Estimates, from a fitted model

For each compound: ML-estimated compression modulus [GPa]; ML-estimated enthalpy of formation [eV/atom]; ML-estimated total thermal conductivity [W/(m K)]; ML-estimated thermal expansion coefficient [10⁻⁶/K]; ML-estimated Debye temperature [K]
Ga2InP3: 81 -0.47 16.4 5.4 381
PrFeAuO0.58F0.42: 105 -1.53 3.22 14.4 228
NaSrVO4 (Pnma): 63 -2.77 2.42 15.2 402
BaSbCl4F3: 22.8 -2.22 0.96 24.7 196
P2PrRu2: 104 -1.06 11.7 13.5 354
FeI3 (P21/c): 12.3 -0.30 1.11 28.4 118
EuMo2: 113 0.09 17.1 9.9 240
Ba5Ge8O21: 70 -2.45 2.77 9.3 354
B2Mg2N4Sr: 94 -1.16 3.79 9.5 494
lanthanum monoxide: 129 -3.13 42.8 11.1 357
Ba0.42Ni4As7.7Si4.3: 99 -0.30 11.4 10.5 343
BiGdO3: 86 -2.51 1.47 11.1 283
AsGeTb: 86 -1.01 8.4 12.3 299
CaV0.4Ti1.6O4 (Fd-3m): 160 -3.22 3.22 10.7 609
Co2Sb2Y: 91 -0.55 13.2 13.4 297
BrClSr: 34.9 -2.71 1.10 27.3 213
CGa2W2 (P63/mmc): 167 -0.10 19.6 8.3 344
PrCrSb3 (Pbcm): 82 -0.62 7.3 14.3 220
Na2Mo5O16: 47.5 -2.00 2.28 19.6 344
Cs9NdTe6: 13.0 -1.30 0.50 31.3 104
Gd1.6Sm0.4Ru2O7: 188 -2.45 2.89 7.0 457
Mg1.14Fe0.86SiO4: 143 -2.79 3.57 8.1 637
Al2CaH8 (P42nm): 33.8 -0.23 4.79 12.8 555
Ca2FeNbO6 (Fm-3m): 168 -2.90 3.35 9.4 560